ML estimates (not first-principles results):

ThMnSr2O6 (space group P21/c), at 300 K | ML-r2SCAN+U | κ_lat without phonon-isotope scattering 2.96 W/(m K)
CaSr2P2 (space group Cmc21) | ML-r2SCAN+rVV10 | isotopically pure average lattice thermal conductivity at 300 K (r2SCAN, BTE) 2.09 W/(m K)